Estimates for ideal, clean interfaces

I4/mcm CoSn2(100) on Pm-3n Nb3Sn(111) was studied in ML-predicted r2SCAN+rVV10, where its work per unit area to separate the interface into two free surfaces equals 2.91 J/m2.
Bi(011̄2) deposited on SnSe(100) [Pnma] was studied in ML-predicted r2SCAN+rVV10 (remark: this method failed a lab check: work of separation), where its work per unit area to separate the interface into two free surfaces equals 0.37 J/m2.
Within ML-predicted r2SCAN+rVV10, Ti₆Ge₅(110) deposited on TaN(101̄0) [P6̄m2] is found to have a work per unit area to separate the interface into two free surfaces of 2.44 J/m2.
Within ML-predicted r2SCAN+rVV10, YAg(110) deposited on GdVO₄(110) (remark: this method failed a lab check: work of separation) is found to have a work per unit area to separate the interface into two free surfaces of 1.82 J/m2.
Pca21 HfO2(100) on Pnma Sr3SiO(010) was studied in ML-predicted r2SCAN+rVV10, where its work per unit area to separate the interface into two free surfaces equals 1.75 J/m2.
Ru(101̄0) deposited on tetragonal PbTiO₃(100) was studied in ML-predicted r2SCAN+rVV10 (remark: this method failed a lab check: work of separation), where its work per unit area to separate the interface into two free surfaces equals 2.14 J/m2.
Within ML-predicted r2SCAN+rVV10, the Ca(111)/MoO₂(100) (tugarinovite type) interface (remark: this method has passed no lab check, and failed one on pairs that react) is found to have a reversible work per unit area to separate the interface into two free surfaces of 2.55 J/m2.
Within ML-predicted r2SCAN+rVV10, SrTl(100) deposited on Ti₃AlC₂(0001) is found to have a work per unit area to separate the interface into two free surfaces of 2.63 J/m2.